Estimated by a model fitted to DFT

Compound  Space group  Case  Functional  Result
SiC  F-43m  Bi hopping via vacancies, 3C, on C's site, paired with a vacancy of C, charge -1  surrogate HSE06  migration enthalpy 5.6 eV
ZnTe  -  Sn on interstitial sites, q = -2, zinc-blende  ML-r2SCAN  activation energy for migration 0.97 eV
TiO2  I41/amd  Pd migration by the interstitial mechanism, anatase, charge 0  ML-predicted r2SCAN  migration barrier 0.89 eV
CdTe  F-43m  vacancy-mediated sulfur diffusion, zinc-blende, on Te's site, paired with a vacancy of Te, charge -2  estimated HSE06  diffusion barrier 1.88 eV
fcc Au  -  Au-site P with an adjacent Au vacancy  estimated r2SCAN  energy barrier for diffusion (excluding formation) 0.24 eV
ZrO2  P21/c  Ge interstitial [+2], monoclinic  ML-estimated r2SCAN  kinetic barrier to long-range diffusion 2.94 eV
Al2O3  -  interstitially diffusing Nb with charge +3, corundum  ML-r2SCAN  migration barrier 3.41 eV
zinc-blende ZnS  -  Li_i, q = +1  estimated r2SCAN  long-range migration barrier 0.62 eV
Rh  Fm-3m  Li on the Rh site paired with a Rh vacancy, fcc  ML-predicted r2SCAN  migration enthalpy 1.43 eV
rhombohedral AlLaO<sub>3</sub>  -  vanadium interstitial migration, 3+ charge state  surrogate r2SCAN  migration barrier 1.82 eV
LiTaO3  R3c  migration of interstitial argon, rhombohedral, charge 0  ML-predicted r2SCAN  migration energy 1 eV
ZnSe  F-43m  migration of interstitial zirconium, zinc-blende, charge 0  ML-r2SCAN  migration energy 1.29 eV